Surrogate-model predictions

{"compound": "film of YGe3(001) on Mo2GaC(0001)", "method": "ML-r2SCAN+rVV10", "work of separation [J/m²]": 3.7}
{"compound": "film of Nb4O5(100) on Au(110)", "method": "ML-r2SCAN+rVV10", "work of separation [J/m²]": 3}